Ag12AlSn3 in P4/mmm | ML-r2SCAN | plasma frequency ω$_{p}$ 6.9 eV
amorphous Si$_{0.81}$Zn$_{0.19}$O$_{1.81}$ | ML-r2SCAN+rVV10 (remark: a learned potential made the glass) | Young modulus 61 GPa
NaF(110)–Cu(001) interface | ML-r2SCAN+rVV10 with HSE06 band edges | Schottky barrier Φ$_{n}$ 3.4 eV
crystalline Nb3MoC4 on amorphous SiO2 | ML-r2SCAN (remark: a learned potential made the glass; this method failed a lab check) | effective work function 4.1 eV